Surrogate-model predictions

Task: estimate the ML-predicted r²SCAN+rVV10 result for the interface between Ce(111) and FeB-type TiB(101) (remark: this method has passed no lab check, and failed one on pairs that react).
Answer: work of separation 3.5 J/m²